Surrogate-model predictions

a film of TaNi₃ (100) [Pmmn] on Bi₂O₂Te (101) [I4/mmm] was studied in surrogate r2SCAN+rVV10 (remark: this method failed a lab check: work of separation), where its work of separation equals 2.13 J/m².

Within surrogate r2SCAN+rVV10, Cu3Au(111) on AlN(10−10) (wurtzite structure) (remark: this method failed its lab check) is found to have a work of separation of 2 J/m².

a film of FePt (101) [P4/mmm] on TiSe₂ (0001) [P-3m1] was studied in surrogate r2SCAN+rVV10, where its work of separation equals 1.09 J/m².

a film of LiCoO₂ (0001) [R-3m] on PbSe (111) [Fm-3m] was studied in surrogate r2SCAN+rVV10, where its work of separation equals 0.84 J/m².

Within surrogate r2SCAN+rVV10, a film of Rh (100) [Fm-3m] on AgYTe₂ (001) [P-42₁m] (remark: this method failed a lab check: work of separation) is found to have a work of separation of 2.38 J/m².

Within surrogate r2SCAN+rVV10, P63/mcm Hf5Al3N(10-10) on Cmcm AgCuS(010) (remark: this method failed a lab check: work of separation) is found to have a work of separation of 2.93 J/m².

Pd (001) on a CaCO₃ (10−14) substrate was studied in surrogate r2SCAN+rVV10 (remark: this method failed a lab check: a work of adhesion's change between two substrates), where its work of separation equals 0.77 J/m².

CoAl (110) on a LiF (001) substrate was studied in surrogate r2SCAN+rVV10 (remark: this method failed a lab check: a work of adhesion's change between two substrates), where its work of separation equals 0.34 J/m².